Values estimated by a neural network for possibly hypothetical materials (not calculations):

[ML-DFT (r2SCAN)] rhombohedral BaPdFe2Ga4 (R-3m): reflectance (450 nm) = 45.6 %
[ML-DFT (r2SCAN)] monoclinic Ca4Co2Fe3 (C2/m): reflectance (450 nm) = 48.7 %
[ML-DFT (r2SCAN)] Ir3Cu (P63/mmc): reflectance (450 nm) = 70.0 %
[ML-DFT (r2SCAN)] tetragonal Ca5Cu3 (I4/mcm): reflectance (450 nm) = 59.9 %
[ML-DFT (r2SCAN)] rhombohedral Ca11In8GaCu2 (R-3m): reflectance (450 nm) = 54.4 %
[ML-DFT (r2SCAN)] V12CN3 (P4/mmm): reflectance (450 nm) = 56.7 %
[ML-DFT (r2SCAN)] ScAlV4Ga12 (P3m1): reflectance (450 nm) = 53.1 %
[ML-DFT (r2SCAN)] orthorhombic Sr3Pt2Au (Cmmm): reflectance (450 nm) = 50.7 %
[ML-DFT (r2SCAN)] orthorhombic Ca2AuZn (Amm2): reflectance (450 nm) = 55.4 %
[ML-DFT (r2SCAN)] hexagonal NbMoZn4 (P63mc): reflectance (450 nm) = 53.1 %
[ML-DFT (r2SCAN)] NbVCaIr (R32): reflectance (450 nm) = 50.3 %
[ML-DFT (r2SCAN)] tetragonal IrNi4W5 (P4/mmm): reflectance (450 nm) = 56.7 %
[ML-DFT (r2SCAN)] MnInSn (P-1): reflectance (450 nm) = 65.3 %
[ML-DFT (r2SCAN)] monoclinic Ce3Mg2Sc9Sn2 (C2/m): reflectance (450 nm) = 48.8 %
[ML-DFT (r2SCAN)] rhombohedral Nb2Zn3Al (R-3m): reflectance (450 nm) = 50.0 %
[ML-DFT (r2SCAN)] tetragonal Ca2Pt3Sb4 (I4/mmm): reflectance (450 nm) = 41.4 %
[ML-DFT (r2SCAN)] monoclinic Ca3Pd2As4 (C2/m): reflectance (450 nm) = 42.3 %
[ML-r²SCAN+rVV10] BaCaMgRh (R3m): reflectance (450 nm) = 51.6 %
[ML-DFT (r2SCAN)] orthorhombic Mg5ZrRh6 (Cmmm): reflectance (450 nm) = 51.0 %
[ML-DFT (r2SCAN)] monoclinic Nd2Mg4Ni4Ag3Sn (Pm): reflectance (450 nm) = 54.4 %
[ML-DFT (r2SCAN)] CrNi6Al (P4/mmm): reflectance (450 nm) = 64.0 %
[ML-DFT (r2SCAN)] tetragonal La2MgTi (P4/mmm): reflectance (450 nm) = 63.6 %
[ML-DFT (r2SCAN)] monoclinic SrPd3Au9 (C2/m): reflectance (450 nm) = 49.1 %
[ML-DFT (r2SCAN)] Zn7Ta (Im-3m): reflectance (450 nm) = 57.8 %
[ML-DFT (r2SCAN)] tetragonal LuNi4P2 (P42/mnm): reflectance (450 nm) = 41.2 %
[ML-DFT (r2SCAN)] tetragonal La2NbRh4Ge3 (P-4m2): reflectance (450 nm) = 49.4 %
[ML-DFT (r2SCAN)] hexagonal Ta6NiAl2 (P-62m): reflectance (450 nm) = 51.6 %
[ML-DFT (r2SCAN)] cubic YbCu2In (Fm-3m): reflectance (450 nm) = 51.6 %
[ML-DFT (r2SCAN)] tetragonal Sc2Pt4ZnIn (P4/mmm): reflectance (450 nm) = 37.6 %
[ML-DFT (r2SCAN)] tetragonal V4Nb3Fe (P4/mmm): reflectance (450 nm) = 56.0 %
[ML-DFT (r2SCAN)] orthorhombic Sc3Al2Ge2Rh (Amm2): reflectance (450 nm) = 47.9 %
[ML-DFT (r2SCAN)] tetragonal Sr3VAg2 (P4/mmm): reflectance (450 nm) = 49.2 %